Estimates, from a fitted model

Columns: ML-estimated lattice constant [ångströms]; ML-estimated melting temperature [K]
Ag3Sn2Ge3As6 [I-43m, cubic] = 10.1, 880
HgLu2Se4 [Fd-3m, cubic] = 11.1, 1600
Ca0.6Eu0.4 [Im-3m, cubic] = 7.5, 1000
VTeSe [P-3m1, trigonal] = 3.52, 1200
NdBa2ClO4 [P4/mmm] = 4.42, 1800
SmEr3Cr4O12 [Im-3] = 6.8, 2600
Ba0.88Ca0.12HfO3 [Pm-3m] = 4.30, 2900
CaCo1.588Pd0.2929Pt0.0091As2 [I4/mmm, tetragonal] = 4.10, 1400
SrYPt4N7 [P63mc, hexagonal] = 6.8, 1600
Mn0.88Ni2.01Sb0.9As0.1 [Fm-3m] = 6.6, 1300
BaCoAsF [P4/nmm, tetragonal] = 4.13, 1400
BaF11KZr2 [I41/a, tetragonal] = 8.7, 900
CaPt4(NiO4)3 [Im-3] = 7.3, 1600
TiSn0.9Ge0.1Pt [F-43m, cubic] = 6.13, 1800
SrNi0.11Co1.89As2 [I4/mmm] = 3.96, 1400
Bi2Te1.59S1.41 [R-3m, rhombohedral] = 4.17, 930